These calculated values have been blurred a little, so none is exact

We ran approximate HSE06 hybrid DFT on a Fᵢ-Sn(Si) pair in alpha-quartz silica (remark: Sn_Si–F_i can rearrange into a lower defect) and found that its (0/-) defect level above the top of the valence band is 2.32 eV.

When F on O's site next to Mg on Al's site in α-Al2O3 (space group R-3c) is calculated with approximate HSE06 hybrid DFT, the binding energy of the complex (positive if bound) for F(O)• + Mg(Al)′ → (F(O)-Mg(Al))× is 0.52 eV.

When a Va(O)-Ga(Zr) pair in monoclinic zirconia (space group No. 14) is calculated with approximate HSE06 hybrid DFT, the binding energy of the complex (positive if bound) for neutral pair from neutral constituents is 3.55 eV.

When a Lu(Hf)-La(Hf) pair in m-hafnium oxide is calculated with approximate HSE06 hybrid DFT (remark: the host may rearrange around La_Hf–Lu_Hf(+1); the host may rearrange around La_Hf–Lu_Hf(0)), the (+/0) defect level above the top of the valence band is 0.79 eV.

When a Fe(Ga)-Al(Ga) pair in β-gallium oxide (space group No. 12) is calculated with approximate HSE06 hybrid DFT, the (0/-) defect level above the top of the valence band is 4.22 eV.

We ran approximate HSE06 hybrid DFT on a Mg(Ga)-C(Ga) pair in GaN (gallium nitride) and found that its binding energy of the complex (positive if bound) for C(Ga)•• + Mg(Ga)′ → (C(Ga)-Mg(Ga))• is 1.75 eV.

We ran approximate HSE06 hybrid DFT on a Fᵢ-Mg(In) pair in bixbyite indium oxide (remark: Mg_In–F_i(0) can rearrange into a lower defect; Mg_In–F_i can rearrange into a lower defect) and found that its (0/-) defect level above the top of the valence band is 0.57 eV.

We ran approximate HSE06 hybrid DFT on a Sn(Si)-In(Si) pair in Si (silicon) and found that its binding energy of the complex (positive if bound) for neutral pair from neutral constituents is 0.69 eV.

We ran approximate HSE06 hybrid DFT on a Ga(Si)-B(Si) pair in 4H-silicon carbide and found that its binding energy of the complex (positive if bound) for EF at the CBM is -0.65 eV.

When a W(Hf)-Si(Hf) pair in ordered Hf₀.₅Zr₀.₅O₂ (space group No. 7) (an ordered alloy) is calculated with approximate HSE06 hybrid DFT, the (0/-) defect level above the top of the valence band is 4.71 eV.

We ran approximate HSE06 hybrid DFT on a Zn(Al)-Ti(Al) pair in AlN (aluminum nitride) and found that its binding energy of the complex (positive if bound) for Ti(Al)• + Zn(Al)× → (Ti(Al)-Zn(Al))• is 0.5 eV.

When interstitial chlorine (Clᵢ) diffusion in InP (indium phosphide) (+1 charge state) is calculated with approximate r2SCAN meta-GGA, the migration barrier in all three dimensions is 1.13 eV.

We ran approximate HSE06 hybrid DFT on a Si(N)-P(Si) pair in beta-silicon nitride (remark: some electrons of P_Si–Si_N(-3) may be the host's own; P_Si–Si_N can rearrange into a lower defect) and found that its binding energy of the complex (positive if bound) for P(Si)′′ + Si(N)′ → (P(Si)-Si(N))′′′ is 3.53 eV.

We ran approximate HSE06 hybrid DFT on a Ti(Hf)-La(Hf) pair in HfSiO₄ (hafnium silicate) (space group No. 141) and found that its binding energy of the complex (positive if bound) for La(Hf)× + Ti(Hf)× → (La(Hf)-Ti(Hf))× is 0.17 eV.